# Learned estimates of DFT results for possibly hypothetical materials (not calculations)

When Cs₂NaVS₄ (Fddd, No. 70) is calculated with ML-r²SCAN and r²SCAN+rVV10, the high-frequency dielectric constant is 3.61.
When C₁₀H₁₅CuN₃O₄ (P1̄, No. 2) is calculated with ML-DFT (r2SCAN), the high-frequency dielectric constant is 2.83.
We ran ML-DFT (r2SCAN) on PdSi₃₉C₄₀ (Pm, No. 6) and found that its electronic contribution to the dielectric constant from r2SCAN is 7.25.
When Y₂GeTe₄ (C2/m, No. 12) is calculated with ML-hybrid DFT (HSE06), the high-frequency dielectric constant is 11.1.
We ran ML-hybrid DFT (HSE06) on TaCO4 (Pba2) and found that its high-frequency dielectric constant is 3.69.
We ran ML-hybrid DFT (HSE06) on SrAl2F8 (Cmmm) and found that its high-frequency dielectric constant is 1.99.
We ran ML-r²SCAN+U and HSE06 on TlCoAsO₄ (P2₁, No. 4) and found that its high-frequency dielectric constant is 3.52.
We ran ML-hybrid DFT (HSE06) on SmZnCo₄MoO₁₀ (P1, No. 1) and found that its high-frequency dielectric constant is 4.70.
We ran ML-hybrid DFT (HSE06) on LiYP4O12 (C2/c) and found that its high-frequency dielectric constant is 2.52.
When CsPb2Br5 (I4/mcm) is calculated with ML-r²SCAN and r²SCAN+rVV10, the high-frequency dielectric constant is 4.51.
We ran ML-hybrid DFT (HSE06) on C₁₁H₁₈O₄ (P2₁, No. 4) and found that its high-frequency dielectric constant is 2.36.
When FeGe₄P₄ (P1, No. 1) is calculated with ML-DFT (r2SCAN), the high-frequency dielectric constant is 16.7.
When CaYFeTiO₆ (Pc, No. 7) is calculated with ML-hybrid DFT (HSE06), the high-frequency dielectric constant is 4.95.
We ran ML-DFT (r2SCAN) on Cs₂AgInBr₆ (caesium silver indium bromide) (Fm3̄m, No. 225) and found that its electronic contribution to the dielectric constant from r2SCAN is 4.18.
When BaZn3Si4As8 (P-4) is calculated with ML-r²SCANh, the high-frequency dielectric constant is 10.6.
We ran ML-DFT (r2SCAN) on Ge₃(AsS₄)F₃ (P1, No. 1) and found that its high-frequency dielectric constant is 4.19.